# Machine-learning estimates for known or invented materials (not calculations)

Compound  Space group  Case  Method  Remark  Result
Nb3NiAl2N  Fd-3m  -  ML-r2SCAN  -  K0 213 GPa
CrMnAlSi2  Amm2  -  ML-r2SCAN  -  K0 178 GPa
Be6GaSbP2N10  P21  -  ML-HSE06  -  predicted band gap 4.10 eV
LiVO2F2  P21  vanadium-on-lithium antisite, in the growth that favours it most  ML-r2SCAN with HSE06 band edges  further charges may be stable  formation energy for EF in the middle of the band gap -1.19 eV
a-Ti0.7B0.3O1.85 in contact with 1L-MoS2  -  -  ML-r2SCAN with hybrid band edges  a learned potential made the glass; this method failed a lab check  ΔEc (insulator relative to the semiconductor) 0.70 eV
Ba8Co24Cu2Pt11  Pm  -  ML-r2SCAN+rVV10  -  modulus of rigidity (G) 30.8 GPa
1L-ZrS3 on a Rh(100) electrode  -  -  ML-r2SCAN+rVV10 with HSE06 band edges  this method failed a lab check  Schottky barrier to the conduction band 0.31 eV
Pd  -  dilute limit of Mo doping  ML-r2SCAN  -  impurity solution energy relative to its pure element -0.71 eV
InB2P4Pt8Rh  R-3m  -  ML-r2SCAN  -  resistivity ρ at 300 K 46.4 μΩ cm
KLi2Sc3TcO8  P-1  -  ML-r2SCAN  -  modulus of rigidity (G) 62 GPa
(001) SiTc2O6 surface  P42/mnm  -  ML-r2SCAN  -  γ_surf 1.83 J/m^2
junction between In0.0625Al0.9375Sb and In0.9375Al0.0625As, pseudomorphic on InAs(001)  -  -  ML-HSE06 + spin-orbit coupling  this method failed a lab check  valence band lineup (first layer measured from the second layer) 0.32 eV
ScZr4Ni3Cu2Sn2Bi2Te  Cm  -  ML-r2SCAN  -  modulus of rigidity (G) 62 GPa
Ta4SeGaC2  P-6m2  -  ML-PBEsol  -  K0 211 GPa
glassy 47.3La2O3-34.5Al2O3-18.2BaO (mol%)  -  -  ML-r2SCAN+rVV10  a learned potential made the glass  Young modulus 80 GPa
CaIn2  P63/mmc  -  ML-r2SCAN  -  resistivity ρ at 300 K 26.7 μΩ cm
AgAlSrF6  P-31c  -  ML-HSE06  -  optical permittivity ε_opt 2.05
As4S4  P21/c  -  ML-r2SCAN, without spin-orbit coupling, averaged at 300 K, over all directions  -  mean hole effective mass mh* 1.44 mₑ
MgZrPd2Bi2  I-42d  -  ML-r2SCAN  without LO-TO splitting  top zone-centre optical mode 206 cm^-1
Cs2SiF6  Fm-3m  -  ML-r2SCAN  -  electron effective mass m* 0.50 mₑ
TiSr/a-Al2O3 gate stack  -  -  ML-r2SCAN  a learned potential made the glass  unrelaxed work of separation 2.62 J/m^2
amorphous La58Al23Y19 oxide  -  -  ML-r2SCAN+rVV10  a learned potential made the glass  Young modulus 89 GPa
Mg2NF  Fd-3m  C on N's site  ML-HSE06  further charges may be stable  (0/1-) charge transition level above the VBM 1.97 eV
Cu2Au6Al  Fmm2  point defect v_Al (q = 0), Al-rich  ML-r2SCAN  -  defect formation enthalpy ΔHf 1.31 eV